Crystal & Symmetry & System & Method & Result \\
\hline
CaMgBe4P4 & I-4m2, no. 119 & - & ML-r²SCAN+rVV10 & largest frequency gap in the phonon band structure 24 cm-1 \\
SrCa2As2 & P-3m1, no. 164 & at 300 kelvin & ML-r²SCAN+rVV10 & lattice thermal conductivity along [001] 3.6 W/(m·K) \\